Surrogate-model predictions

When S-site F with an adjacent S vacancy in the +3 charge state in ZnS (space group F-43m) (zinc-blende) is calculated with estimated HSE06, the energy barrier for diffusion (excluding formation) is 1.59 eV.

We ran ML-estimated r2SCAN on Ni interstitial [+1] in hafnon, HfSiO4 and found that its energy barrier for diffusion (excluding formation) is 0.48 eV.

We ran ML-predicted HSE06 on B on Hf moving with a neighbouring V_Hf carrying total charge -5 in HfO2 (space group P21/c) (monoclinic) and found that its rate-limiting migration barrier is 2.58 eV.

When interstitial Pd diffusion in ZnTe (space group F-43m) (zinc-blende, charge +2) is calculated with ML-predicted HSE06, the hopping barrier for long-range diffusion is 0.8 eV.